Surrogate-model predictions

{"compound": "hexagonal Pt2Ge (10-10) on a monoclinic ZrO2 (11-1) substrate", "method": "estimated r²SCAN+rVV10", "remark": "this method failed a lab check: work of separation", "work of separation (WoS) [J/m2]": 1.11}
{"compound": "fluorite-type NiSi2 (111) on a rhombohedral RbLuO2 (0001) substrate", "method": "estimated r²SCAN+rVV10", "remark": "this method failed a lab check: work of separation", "work of separation (WoS) [J/m2]": 0.56}
{"compound": "hexagonal MoN (10-10) on an orthorhombic BaMgF4 (010) substrate", "method": "estimated r²SCAN+rVV10", "remark": "this method failed a lab check: work of separation", "work of separation (WoS) [J/m2]": 0.67}
{"compound": "fcc Rh (110) on a cubic AlP (100) substrate", "method": "estimated r²SCAN+rVV10", "remark": "this method failed a lab check: work of separation", "work of separation (WoS) [J/m2]": 4.12}
{"compound": "cubic YB12 (100) on a NaCl-type LaBi (100) substrate", "method": "estimated r²SCAN+rVV10", "work of separation (WoS) [J/m2]": 1.56}
{"compound": "hexagonal Zr5Al3C (10-11) on a hexagonal SrAs (10-10) substrate", "method": "estimated r²SCAN+rVV10", "remark": "this method failed a lab check: work of separation", "work of separation (WoS) [J/m2]": 2.1}
{"compound": "cubic LaSn3 (100) on a NaCl-type LaBi (100) substrate", "method": "estimated r²SCAN+rVV10", "work of separation (WoS) [J/m2]": 1.35}
{"compound": "tetragonal MnIr (110) on an antifluorite Na2Te (110) substrate", "method": "estimated r²SCAN+rVV10", "remark": "this method failed a lab check: work of separation", "work of separation (WoS) [J/m2]": 1.23}
{"compound": "tetragonal FeNi (001) on a fcc Pb (111) substrate", "method": "estimated r²SCAN+rVV10", "work of separation (WoS) [J/m2]": 2.3}
{"compound": "tetragonal NbTe4 (110) on a rhombohedral GaF3 (10-14) substrate", "method": "estimated r²SCAN+rVV10", "remark": "this method failed a lab check: work of separation", "work of separation (WoS) [J/m2]": 0.54}
{"compound": "tetragonal Nb3Si2 (111) on a tetragonal Ta5Ge3 (110) substrate", "method": "estimated r²SCAN+rVV10", "work of separation (WoS) [J/m2]": 4.41}
{"compound": "perovskite LaRhO3 (001) on a spinel Co3O4 (110) substrate", "method": "estimated r²SCAN+rVV10", "work of separation (WoS) [J/m2]": 2.66}
{"compound": "orthorhombic V2C (010) on a tetragonal AgYTe2 (100) substrate", "method": "estimated r²SCAN+rVV10", "remark": "this method failed a lab check: work of separation", "work of separation (WoS) [J/m2]": 1.98}
{"compound": "cubic CdTe (111)B on an orthorhombic PbBr2 (001) substrate", "method": "estimated r²SCAN+rVV10", "work of separation (WoS) [J/m2]": 0.37}
{"compound": "body-centered tetragonal In (101) on an antifluorite K2Te (110) substrate", "method": "estimated r²SCAN+rVV10", "remark": "this method failed a lab check: work of separation", "work of separation (WoS) [J/m2]": 0.46}
{"compound": "tetragonal Pd4S (100) on a cubic GaN (110) substrate", "method": "estimated r²SCAN+rVV10", "remark": "this method failed a lab check: work of separation", "work of separation (WoS) [J/m2]": 2.29}
{"compound": "tetragonal NbAs (101) on a cubic VN (100) substrate", "method": "estimated r²SCAN+rVV10", "work of separation (WoS) [J/m2]": 1.65}
{"compound": "fcc Au (110) on an AuCu3-type TmIn3 (110) substrate", "method": "estimated r²SCAN+rVV10", "work of separation (WoS) [J/m2]": 2.62}
{"compound": "trigonal BaSb2O6 (10-12) on a tetragonal NiSi3P4 (100) substrate", "method": "estimated r²SCAN+rVV10", "work of separation (WoS) [J/m2]": 1.49}
{"compound": "α-W (111) on a tetragonal Bi2O2Te (101) substrate", "method": "estimated r²SCAN+rVV10", "remark": "this method failed a lab check: work of separation", "work of separation (WoS) [J/m2]": 2.41}
{"compound": "W5Si3 (101)–Tl (0001) interface", "method": "estimated r²SCAN+rVV10", "remark": "this method has passed no lab check, and failed one on pairs that react", "interfacial cleavage energy [J/m2]": 1.7}
{"compound": "cubic Mo3Si (111) on an α-Th (100) substrate", "method": "estimated r²SCAN+rVV10", "work of separation (WoS) [J/m2]": 3.55}
{"compound": "rhombohedral NaHF2 (01-12) on a tetragonal SnO2 (110) substrate", "method": "estimated r²SCAN+rVV10", "work of separation (WoS) [J/m2]": 0.95}
{"compound": "β-silicon nitride-structured Si3N4 (10−10)–Sr (001) interface", "method": "estimated r²SCAN+rVV10", "remark": "this method failed its lab check", "interfacial cleavage energy [J/m2]": 1.38}
{"compound": "hexagonal NdGa2 (10-12) on a β-BeO2H2 (011) substrate", "method": "estimated r²SCAN+rVV10", "remark": "this method failed a lab check: work of separation", "work of separation (WoS) [J/m2]": 1.19}
{"compound": "Fm-3m TiC(100) on Pm-3m TbMg(100)", "method": "estimated r²SCAN+rVV10", "work of separation (WoS) [J/m2]": 2.39}
{"compound": "hexagonal MgB2 (10-10) on a cubic LaPd3 (111) substrate", "method": "estimated r²SCAN+rVV10", "work of separation (WoS) [J/m2]": 3.25}
{"compound": "fcc Ac (110) on a tetragonal Sn (101) substrate", "method": "estimated r²SCAN+rVV10", "work of separation (WoS) [J/m2]": 2.18}
{"compound": "orthorhombic PtSi (011) on a hexagonal Pt2Si3 (0001) substrate", "method": "estimated r²SCAN+rVV10", "work of separation (WoS) [J/m2]": 2.38}
{"compound": "monoclinic Sb2AsS2 (20-1) on a rhombohedral CaSnF6 (01-12) substrate", "method": "estimated r²SCAN+rVV10", "work of separation (WoS) [J/m2]": 0.26}
{"compound": "tetragonal Ta2Si (101) on a cubic LaSb (100) substrate", "method": "estimated r²SCAN+rVV10", "work of separation (WoS) [J/m2]": 1.89}
{"compound": "tetragonal Bi2O2Te (101) on a rhombohedral RbDyO2 (0001) substrate", "method": "estimated r²SCAN+rVV10", "work of separation (WoS) [J/m2]": 0.31}